Rough figures, taken from calculations and perturbed at random.

Entry for the Ge_Al-V_O complex in corundum (aluminum(III) oxide) (remark: Ge_Al–v_O can rearrange into a lower defect): approximate PBE0 (0/-1) thermodynamic transition level above the valence band edge = 6.47 eV.
For the Ca_Hf-Mg_Hf complex in monoclinic hafnium(IV) oxide (remark: the host may rearrange around Ca_Hf–Mg_Hf(0); the host may rearrange around Ca_Hf(0)), we find the approximate HSE06 hybrid DFT E_bind (neutral defects, isolated defects minus complex) to be about 0.65 eV.
Our approximate HSE06 hybrid DFT estimate of the three-dimensional migration energy for interstitial Ni diffusion in corundum aluminum(III) oxide (R3̄c, net charge 0) is 1.79 eV.
For a bilayer with antimony triiodide on top of phosphorene, approximate r2SCAN+rVV10 with HSE06 band edges gives the conduction-band offset (top layer minus the bottom layer) as about -0.2 eV.
The value we adopt for the approximate HSE06 with spin–orbit coupling conduction-band offset (second layer minus the first layer) of the Al₀.₉₃₇₅Ga₀.₀₆₂₅As₀.₂₅P₀.₇₅/Ga₀.₄₃₇₅Al₀.₅₆₂₅P interface, (001) orientation, at the in-plane lattice constant of GaP is 0.1 eV.
If you need the (-1/-2) thermodynamic transition level below the conduction band edge for the Be_Ga-Cd_Ga complex in wurtzite gallium mononitride (P6₃mc), approximate HSE06 hybrid DFT gives 1.61 eV.
The change in n-type Schottky barrier height for As for Ge in the film (site 5, with 3 Ti, 2 Ge and 1 Si as neighbours) at a contact of amorphous Ti0.33(Si,Ge)0.67 on Si0.5Ge0.5, sample 4, according to approximate HSE06 with spin–orbit coupling, is 0.0 eV.
The E_bind (neutral defects, isolated defects minus complex) that approximate HSE06 hybrid DFT assigns to the Ta_Hf-Hᵢ complex in polar orthorhombic hafnium(IV) oxide (Pca2₁) is about 2.6 eV.
Note that the approximate r2SCAN meta-GGA E_bind (N_O[+3] + Sc_Hf[-1] → (N_O–Sc_Hf)[+2], isolated defects minus complex) for the N_O-Sc_Hf complex in hafnium(IV) oxide (HfO₂) (Pca2₁) is 0.9 eV.
We consider the Al₀.₅₆₂₅Ga₀.₄₃₇₅As₀.₀₆₂₅Sb₀.₉₃₇₅/Ga₀.₆₈₇₅Al₀.₃₁₂₅Sb interface, (001) orientation, at the in-plane lattice constant of AlAs₀.₀₆₂₅Sb₀.₉₃₇₅, for which the approximate HSE06 with spin–orbit coupling valence-band offset (first layer minus the second layer) is about -0.1 eV.
